Surrogate-model predictions

Crystal & Functional & Remark & W$_{sep}$ [J/m2] \\
\hline
V$_{2}$AlC(0001) grown on BaAgP(0001) & estimated r2SCAN+rVV10 & this method failed a lab check: work of separation & 0.83 \\
FeCo(110) grown on Nb$_{2}$Se$_{9}$(001) & estimated r2SCAN+rVV10 & this method failed a lab check: work of separation & 1.98 \\
TiTc(111) grown on Sb$_{2}$Te$_{2}$Se(0001) & estimated r2SCAN+rVV10 & this method failed a lab check: work of separation & 2.53 \\
ZrB$_{12}$(110) grown on SrPd$_{5}$(10$\bar{1}$0) & estimated r2SCAN+rVV10 & - & 3.67 \\
Mo$_{5}$Si$_{3}$(100) grown on Na$_{2}$HgO$_{2}$(110) & estimated r2SCAN+rVV10 & this method failed a lab check: work of separation & 2.14 \\
SrRuO$_{3}$(010) grown on LiOH(001) & estimated r2SCAN+rVV10 & this method failed a lab check: work of separation & 0.84 \\
NiMnSb(110) grown on Nb$_{2}$Se$_{3}$(10$\bar{1}$) & estimated r2SCAN+rVV10 & - & 0.99 \\
TaRu(110) grown on HfGe$_{2}$(010) & estimated r2SCAN+rVV10 & - & 3.85 \\